Output of a DFT surrogate for real and hypothetical materials

Q: What does ML-r2SCAN+rVV10 give for amorphous Sb₀.₄₈Se₀.₃₇S₀.₁₅ (remark: a learned potential made the glass)?
A: The volumetric mass density is 5.10 g/cm^3.

Task: estimate the ML-r2SCAN+rVV10 with HSE06 band edges result for the V₂AlC(0001)/SrTiO₃(100) contact (remark: this method failed a lab check).
Answer: Schottky barrier to the conduction band 0.19 eV